Machine-learning estimates, not calculations

[ML-predicted r2SCAN] TiC (Fm-3m), Mg migration by the vacancy mechanism, rock-salt, on C's site, paired with a vacancy of C: migration energy = 4.98 eV